Estimates, from a fitted model

Each compound, then its ML-estimated modulus of rigidity [GPa]
Rb₃CaCoCl₇ 10.4
Ta₄Ti₃Nb₉Mo₃ 60
Mg2Ge0.1501Si0.6399Sn0.2Sb0.01 43.9